Task: estimate the ML-r2SCAN meta-GGA result for the a-SiO2/a-HfO2 interface with Ta–Tb oxide interlayer (cation ratio 75:25) (remark: a learned potential made the glass; this method failed a lab check; the HfO2 is largely crystalline).
Answer: Vth change -0.156 V

Q: What does ML-r2SCAN meta-GGA give for amorphous SiO2/HfO2 with an oxide layer of 75% Zr and 25% W (remark: a learned potential made the glass; this method failed a lab check; the HfO2 is largely crystalline)?
A: The Vth change is -0.124 V.

Task: estimate the ML-r2SCAN meta-GGA result for the a-SiO2/a-HfO2 interface with Bi–Rb oxide interlayer (cation ratio 75:25) (remark: a learned potential made the glass; this method failed a lab check; the HfO2 is largely crystalline).
Answer: Vth change -1.168 V

Task: estimate the ML-r2SCAN meta-GGA result for the a-SiO2/a-HfO2 interface with Po–Th oxide interlayer (cation ratio 50:50) (remark: a learned potential made the glass; this method failed a lab check; the HfO2 is largely crystalline).
Answer: Vth change -0.785 V